README: all listed values are machine-learned estimates of what the stated method would give and should not be cited as calculations or measurements. Some random noise has been added.

This section concerns the titanium–germanium complex (Ti$_\text{i}$–Ge$_\text{Zr}$) in zircon (ZrSiO$_{4}$), whose pairing energy (neutral pair from neutral constituents, isolated defects minus complex) in ML-estimated hybrid DFT (HSE06) is 3.8 eV.
The binding energy (positive if they attract) (between neutral defects) obtained with ML-estimated hybrid DFT (HSE06) for a vacancy of Si next to interstitial F in HfSiO4 (I41/amd) is 2.5 eV.
Within ML-estimated hybrid DFT (HSE06), the binding energy E<sub>b</sub> (neutral defects, energy cost of separating the pair) for the complex formed by substitutional S on the As site and substitutional Bi on the As site in cubic BAs (F-43m, cubic) comes to 0.21 eV.
The table lists the ML-estimated hybrid DFT (HSE06) E$_{bind}$ (neutral defects, energy cost of separating the pair) for the Ti$_\text{i}$-Zn$_\text{Ti}$ associate in anatase titanium dioxide (I4$_{1}$/amd, no. 141) as 4.94 eV.
Evaluating the pairing energy (> 0 is attractive) for neutral defects for a defect pair of interstitial Hf and a Br dopant on an O site (Hf_i–Br_O) in hafnium zirconate (HfZrO4) (Pc, monoclinic, ordered alloy) with ML-estimated hybrid DFT (HSE06) gives -0.45 eV.
Checked the ML-estimated hybrid DFT (HSE06) association energy (neutral pair from neutral constituents, energy cost of separating the pair) for a complex of an O substitutional on N and the Co interstitial in hexagonal BN and got 1.7 eV.
For a system consisting of the Ni interstitial paired with a substitutional vanadium impurity at the Cd site in cadmium telluride (CdTe), the ML-estimated hybrid DFT (HSE06) pair binding energy (neutral defects, isolated defects minus complex) is 0.9 eV.
Turning to the (S_N + P_Si) complex in β-silicon nitride (P6_3/m), the ML-estimated hybrid DFT (HSE06) binding energy E_b for neutral pair from neutral constituents (> 0 is attractive) amounts to 1.83 eV.
For Mn at an interstitial site neighboring Y replacing Ga in InGaZnO4 (IGZO) (P2/m, monoclinic, alloy in an ordered configuration), the pairing energy for neutral pair from neutral constituents (positive = bound) at the ML-estimated hybrid DFT (HSE06) level of theory is 0.6 eV.
Evaluating the E_bind (neutral pair from neutral constituents, positive = bound) for Pt on the Si site complexed with a Si vacancy in β-Si3N4 with ML-estimated hybrid DFT (HSE06) gives about 3.4 eV.
The table lists the ML-estimated hybrid DFT (HSE06) binding energy (positive if they attract) (between neutral defects) for Be on Ga's site next to interstitial F in wurtzite GaN (P63mc) as 1.4 eV.
With ML-estimated hybrid DFT (HSE06), the complex binding energy for neutral pair from neutral constituents (positive = bound) for fluorine replacing oxygen neighboring phosphorus replacing oxygen (F_O–P_O) in monoclinic HfO2 (P21/c, No. 14) is 3.0 eV.
The ML-estimated hybrid DFT (HSE06) prediction for the defect binding energy (pair and separate parts all uncharged, positive means bound) of substitutional Pd on the Mo site with H on the Se sublattice as its nearest neighbour in 1L-MoSe2 is 2.1 eV.
According to ML-estimated hybrid DFT (HSE06), the association energy (positive if bound) for neutral defects for Se on O's site next to interstitial N in α-Al2O3 (R-3c) equals 0.8 eV.
